Rough figures, taken from calculations and perturbed at random

crystal & space group & system & functional & remark & result \\
\hline
wurtzite aluminium nitride & - & complex of a carbon atom occupying a nitrogen lattice site and a hafnium atom occupying an aluminum lattice site & approximate HSE06 hybrid DFT & - & transition level above valence band (+3/+1) 0.21 eV \\
wurtzite gallium mononitride & P63mc & complex of a calcium atom occupying a gallium lattice site and a manganese atom occupying a gallium lattice site & approximate HSE06 hybrid DFT & - & binding energy (positive if they attract) (Ca_Ga(-1) + Mn_Ga(-1) → Ca_Ga–Mn_Ga(-2)) -0.52 eV \\
monoclinic hafnium(IV) oxide & P21/c & complex of a magnesium atom occupying a hafnium lattice site and a tantalum atom occupying a hafnium lattice site & approximate HSE06 hybrid DFT & - & binding energy (positive if they attract) (Mg_Hf(-2) + Ta_Hf(0) → Mg_Hf–Ta_Hf(-2)) 0.2 eV \\
monoclinic ZrO2 & P21/c & N on O's site next to Si on Zr's site & approximate HSE06 hybrid DFT & the host may rearrange around N_O–Si_Zr(+7); N_O–Si_Zr(+7) may not be converged; N_O–Si_Zr(+5) can rearrange into a lower defect; N_O–Si_Zr(+5) may not be converged & transition level above valence band (+7/+5) 0.52 eV \\
4H-carborundum & - & complex of a gallium atom occupying a silicon lattice site and a scandium atom occupying a silicon lattice site & approximate HSE06 hybrid DFT & - & binding energy (positive if they attract) (Ga_Si(-1) + Sc_Si(-1) → Ga_Si–Sc_Si(-2)) -0.3 eV \\
θ-Al2O3 & C2/m & Si on Al's site next to a vacancy of O & approximate HSE06 hybrid DFT & - & binding energy (positive if they attract) (Si_Al(0) + v_O(0) → Si_Al–v_O(0)) 1.76 eV \\
rhombohedral perovskite lanthanum aluminium oxide & - & magnesium atom occupying an aluminum lattice site & approximate HSE06 hybrid DFT & - & transition level above valence band (+1/0) 0.07 eV \\
bcc molybdenum & Im-3m & vacancy-assisted diffusion of substitutional titanium on molybdenum sites & approximate r2SCAN meta-GGA & - & migration barrier (in all three dimensions) 1.41 eV \\
zinc-blende SiGe & F-43m & As on Si's site next to C on Si's site, an ordered alloy & approximate HSE06 hybrid DFT & C_Si(0) can rearrange into a lower defect & binding energy (positive if they attract) (between neutral defects) -0.16 eV \\
GaSb & F-43m & Ar migration by the interstitial mechanism, zinc-blende, charge 0 & approximate r2SCAN meta-GGA & - & migration barrier (in all three dimensions) 1.56 eV \\
cubic diamond (carbon) & - & complex of a sulfur substitutional and a sulfur substitutional & approximate HSE06 hybrid DFT & - & binding energy (positive if they attract) (S_C(0) + S_C(+1) → S_C–S_C(+1)) 0.36 eV \\
monoclinic gallium sesquioxide & - & complex of a calcium atom occupying a gallium lattice site and a magnesium atom occupying a gallium lattice site & approximate HSE06 hybrid DFT & - & binding energy (positive if they attract) (Ca_Ga(0) + Mg_Ga(0) → Ca_Ga–Mg_Ga(0)) 0.46 eV \\
zinc-blende GaAs & F-43m & Zn on Ga's site next to a vacancy of As & approximate HSE06 hybrid DFT & v_As can rearrange into a lower defect & binding energy (positive if they attract) (Zn_Ga(-1) + v_As(+3) → Zn_Ga–v_As(+2)) 1.29 eV \\
HfSiO4 & I41/amd & F on O's site next to Ti on Hf's site & approximate HSE06 hybrid DFT & - & binding energy (positive if they attract) (F_O(0) + Ti_Hf(-1) → F_O–Ti_Hf(-1)) 1.28 eV \\
hexagonal lanthanum sesquioxide & P-3m1 & vacancy-assisted diffusion of substitutional nitrogen on oxygen sites, q = -1 & approximate r2SCAN meta-GGA & At the highest saddle the closed shell isn't the lowest electronic state & migration barrier (within the (0 0 1) plane) 1.95 eV \\
zinc-blende ZnS & - & complex of a silver atom occupying a zinc lattice site and a missing zinc atom & approximate HSE06 hybrid DFT & the host may rearrange around Ag_Zn–v_Zn(0); Ag_Zn–v_Zn can rearrange into a lower defect & binding energy (positive if they attract) (between neutral defects) 0.88 eV \\